Calculated results with some random noise added

approximate HSE06 gives the (N(O)–Ga(Hf)) defect complex in ordered Hf0.5Zr0.5O2 in #7 (ordered alloy) (remark: Ga_Hf–N_O(+4) has rearranged away from the named sites) a (4+/3+) CTL above the VBM of 1.31 eV.
approximate HSE06 gives the (F(i)–Sn(Hf)) defect complex in baddeleyite-type HfO2 (remark: Sn_Hf–F_i can rearrange into a lower defect) a (0/−) CTL above the VBM of 0.6 eV.
approximate HSE06 predicts that Ca(Al) in α-Al2O3 in #167 has a (0/−) CTL above the VBM of 1.31 eV.
approximate HSE06 gives the (v(Si)–C(Si)) defect complex in 4H-SiC (remark: C_Si–v_Si(-4) may not be converged; C_Si–v_Si can rearrange into a lower defect; at or just beyond a band edge in HSE06) a (3−/4−) CTL above the VBM of 3.09 eV.
approximate HSE06 gives Ga vacancy in zinc-blende GaAs in F-43m (remark: v_Ga can rearrange into a lower defect) a (0/−) CTL above the VBM of 0.89 eV.
approximate HSE06 gives Hf on Al's site next to S on N's site in wurtzite AlN in P63mc a (+/0) CTL above the VBM of 4.6 eV.
approximate HSE06 predicts that v(Ga) in monoclinic Ga2O3 (remark: v_Ga(+2) can rearrange into a lower defect; the host may rearrange around v_Ga(+2); v_Ga(+1) can rearrange into a lower defect; the host may rearrange around v_Ga(+1); v_Ga can rearrange into a lower defect) has a (2+/+) CTL above the VBM of 0.52 eV.
approximate HSE06 predicts that Bi on Si's site next to a vacancy of Si in diamond cubic Si in Fd-3m has a (0/−) CTL above the VBM of 0.63 eV.